According to ML-r²SCAN+U, Ti<sub>3</sub>O<sub>4</sub> in No. 82 has an estimated E<sub>g</sub> of 0.51 eV.
At the ML-r²SCAN+U level, GaMoF<sub>6</sub> in No. 148 shows an estimated E<sub>g</sub> of 4.32 eV.